Surrogate-model predictions

Compound & Theory & Remark & Work of separation W_sep [J/m2] \\
\hline
cubic ZnS (110)/pyrochlore Ca2Nb2O7 (110) interface & ML-predicted r2SCAN+rVV10 & - & 0.69 \\
cubic AlP (110)/cubic GaSb (110) interface & ML-predicted r2SCAN+rVV10 & - & 0.74 \\
fcc Rh (111)/monoclinic Ta2Te3 (20-1) interface & ML-predicted r2SCAN+rVV10 & - & 1.45 \\
cubic CeO2 (111)/rhombohedral NaYS2 (0001) interface & ML-predicted r2SCAN+rVV10 & - & 0.58 \\
foordite SnNb2O6 (100)/trigonal BaMg2Sb2 (0001) interface & ML-predicted r2SCAN+rVV10 & - & 0.54 \\
cubic MgPd (110)/zinc-blende ZnTe (110) interface & ML-predicted r2SCAN+rVV10 & this method failed a lab check: work of separation & 1.07 \\
P63mc ZnS(0001)A on R-3m Bi2Te2S(0001) & ML-predicted r2SCAN+rVV10 & - & 0.22 \\
rock-salt ThP (100)/cubic K2SiF6 (111) interface & ML-predicted r2SCAN+rVV10 & this method failed a lab check: work of separation & 0.31 \\